Surrogate-model predictions

{"formula": "4H-SiC", "case": "defect pair of substitutional Cl on the C site and substitutional Cl on the Si site", "xc": "ML-HSE06 hybrid DFT", "binding energy (positive if they attract) (Cl_C(0) + Cl_Si(-1) → Cl_C–Cl_Si(-1)) [eV]": 3.63}
{"formula": "baddeleyite-type HfO2", "case": "defect pair of substitutional Br on the O site and substitutional Sc on the Hf site", "xc": "ML-predicted HSE06 hybrid DFT", "binding energy (positive if they attract) (Br_O(0) + Sc_Hf(-1) → Br_O–Sc_Hf(-1)) [eV]": 0.57}
{"formula": "zincblende ZnSe", "sg": "F-43m", "case": "defect pair of substitutional F on the Se site and substitutional Ga on the Zn site", "xc": "ML-estimated HSE06 hybrid DFT", "binding energy (positive if they attract) (Fermi level at the valence band's top) [eV]": -0.25}
{"formula": "wurtzite GaN", "sg": "P63mc", "case": "defect pair of substitutional Ca on the Ga site and Ni at an interstitial site", "xc": "ML-HSE06 hybrid DFT", "binding energy (positive if they attract) (Fermi level at mid-gap) [eV]": 0.9}
{"formula": "HfZrO4", "sg": "Pc", "case": "defect pair of substitutional Y on the Zr site and Cr at an interstitial site, an ordered alloy", "xc": "ML-estimated HSE06 hybrid DFT", "binding energy (positive if they attract) (between neutral defects) [eV]": 3.53}
{"formula": "theta-Al2O3", "case": "defect pair of substitutional C on the O site and substitutional Se on the O site", "xc": "ML-HSE06 hybrid DFT", "binding energy (positive if they attract) (C_O(0) + Se_O(0) → C_O–Se_O(0)) [eV]": 0.94}
{"formula": "alpha-Ge", "case": "defect pair of In on a lattice site and Te on a lattice site", "xc": "ML-estimated HSE06 hybrid DFT", "binding energy (positive if they attract) (In_Ge(-1) + Te_Ge(+2) → In_Ge–Te_Ge(+1)) [eV]": 0.89}
{"formula": "zinc-blende InP", "sg": "F-43m", "case": "La on In's site next to interstitial K", "xc": "estimated HSE06 hybrid DFT", "binding energy (positive if they attract) (between neutral defects) [eV]": 0.08}